# Approximate values from a learned model for known or invented materials

When LiAl2PS2 in Cc is calculated with ML-r2SCAN+rVV10, the lattice contribution to the thermal conductivity at 300 K (directional average, single isotope per element, r2SCAN + BTE) is 25.7 W/m·K.
We ran ML-DFT (r2SCAN) on amorphous SiO2/HfO2 with an oxide layer of 50% Be and 50% Ra (remark: a learned potential made the glass; this method failed a lab check; the HfO2 is largely crystalline) and found that its threshold voltage shift is -0.669 V.
We ran ML-r2SCAN+rVV10 on SrB2S4 in R-3 and found that its modulus of rigidity is 10.5 GPa.
When Sc2Sb2Te3Se in R3m is calculated with ML-DFT (r2SCAN), the B0 is 29.0 GPa.